Values estimated by a neural network:

crystal & space group & theory & result \\
\hline
Zn8TeO7 & F-43m & ML-r²SCAN & e⁻ polaron binding energy 33 meV \\
V3Rh2Si & Fd-3m & ML-r²SCAN & absolute DOS spin polarization at EF 5.7 % \\